Output of a DFT surrogate for materials that may not exist.

According to ML-r2SCAN, an ErGa2 contact on Ge(001) has an interfacial energy σ of 0.40 J/m2. According to ML-r2SCAN+rVV10, monolayer HfSe2 on Ti2CCl2 has an ideal work of separation (unrelaxed) of 0.24 J/m2.